According to ML-r2SCAN, a dilute Al solute in Pt in Fm-3m has an enthalpy of dissolution of the solute from its elemental form of -2.96 eV.
According to ML-r2SCAN, a dilute Zr solute in Tc in P63/mmc has an enthalpy of dissolution of the solute from its elemental form of 0.09 eV.
At the ML-r2SCAN level, a single gallium impurity atom in Ir in Fm-3m shows an enthalpy of dissolution of the solute from its elemental form of -0.46 eV.
At the ML-r2SCAN level, a single platinum impurity atom in Mo in Im-3m shows an enthalpy of dissolution of the solute from its elemental form of 0.33 eV.
At the ML-r2SCAN level, a single molybdenum impurity atom in Al in P6_3/mmc shows an enthalpy of dissolution of the solute from its elemental form of -0.71 eV.
According to ML-r2SCAN, a single gold impurity atom in Cr in Pm-3n has an enthalpy of dissolution of the solute from its elemental form of 1.29 eV.
At the ML-r2SCAN level, a single titanium impurity atom in V in Pm-3n shows an enthalpy of dissolution of the solute from its elemental form of 0.45 eV.